compound	symmetry	theory	ωLO,max [cm^-1]
Tl3V2F8	R-3m, No. 166	ML-PBEsol+U	591